Surrogate-model predictions for known or invented materials (not calculations):

amorphous 95.3HfO2–3.7Al2O3–1La2O3 (mol%); ML-r2SCAN+rVV10 (remark: a learned potential made the glass); Young's modulus: 150 GPa
amorphous 80.2HfO2–19.8Ta2O5 (mol%); ML-r2SCAN+rVV10 (remark: a learned potential made the glass); Young's modulus: 132 GPa
amorphous 46Ta2O5–45.3ZrO2–8.8SiO2 (mol%); ML-r2SCAN+rVV10 (remark: a learned potential made the glass); Young's modulus: 100 GPa
Co68B25Ga7 metallic glass; ML-r2SCAN (remark: a learned potential made the glass; the modulus is about 15% above a fully relaxed glass's); Young's modulus: 181 GPa
Ta50Ni50 metallic glass; ML-r2SCAN (remark: a learned potential made the glass; the modulus is about 15% above a fully relaxed glass's); Young's modulus: 151 GPa
a-Si27C37H25N11 (mass density 2.413 g cm⁻³); ML-r2SCAN+rVV10 (remark: a learned potential made the glass); Young's modulus: 185 GPa
amorphous Ge34Si7Te59; ML-r2SCAN+rVV10 (remark: a learned potential made the glass); Young's modulus: 23.7 GPa
amorphous 77.2MgO–14.1SiO2–5.4Ta2O5–3.3Y2O3 (mol%); ML-r2SCAN+rVV10 (remark: a learned potential made the glass); Young's modulus: 120 GPa
a-Zr51Ge31Te18; ML-r2SCAN+rVV10 (remark: a learned potential made the glass); Young's modulus: 85 GPa
a-PO2.109N0.261; ML-r2SCAN+rVV10 (remark: a learned potential made the glass); Young's modulus: 62 GPa
a-Te14S9Sn6Se71; ML-r2SCAN+rVV10 (remark: a learned potential made the glass); Young's modulus: 14.0 GPa
amorphous Zn67W20Si13 oxide; ML-r2SCAN+rVV10 (remark: a learned potential made the glass); Young's modulus: 68 GPa
amorphous Zn58Ti24Si18 oxide; ML-r2SCAN+rVV10 (remark: a learned potential made the glass); Young's modulus: 93 GPa
a-Ge23In15Sb9Se53; ML-r2SCAN+rVV10 (remark: a learned potential made the glass); Young's modulus: 28.9 GPa
amorphous Te57W35Ta8 oxide; ML-r2SCAN+rVV10 (remark: a learned potential made the glass); Young's modulus: 48.7 GPa
amorphous Nb44Al36In20 oxide; ML-r2SCAN+rVV10 (remark: a learned potential made the glass); Young's modulus: 102 GPa